Output of a DFT surrogate for materials that may not exist (not calculations)

Compound, Symmetry, Functional, Electron effective mass [electron masses]
monoclinic KNa₂PO₂S₂, C2, ML-r2SCAN meta-GGA, 0.5
C5F5BrBaN3O2, P21/c, ML-r2SCAN+rVV10, 10
monoclinic K₃Rb₂Ba₂Li₂F₁₁, Cm, ML-r2SCAN+rVV10, 0.6
monoclinic Sr(NH₂)₂, P2₁/c, ML-r2SCAN meta-GGA, 0.5
tetragonal TiTeO₄, P4₂/mcm, ML-r2SCAN meta-GGA, 1.3
trigonal Ba₂PdPtO₆, P3̄m1, ML-r2SCAN meta-GGA, 2.3
triclinic Tm₁₁Nb₃O₂₄, P1, ML-r2SCAN meta-GGA, 10
trigonal La₄SnP₂H₄Br₂F₂, P3̄m1, ML-r2SCAN meta-GGA, 0.7
triclinic MgZn₂Be₂Te₅, P1̄, ML-r2SCAN meta-GGA, 0.5
rhombohedral La₄Y₂H₁₂Se₃, R3̄m, ML-r2SCAN meta-GGA, 0.9
K2TaO3, C2/m, ML-r2SCAN meta-GGA, 1.9
NaNH2SO3, P21/c, ML-r2SCAN meta-GGA, 0.5